Compound & Theory & Remark & Predicted Tauc bandgap Eg [eV] \\
\hline
amorphous In24Ge10Te66 & ML-r2SCAN with HSE06's shift & a learned potential made the glass; this method failed a lab check & 0.72 \\
a-Si20.9B13.6Li2.2O63.3 & ML-r2SCAN with HSE06's shift & a learned potential made the glass; this method failed a lab check & 7.99 \\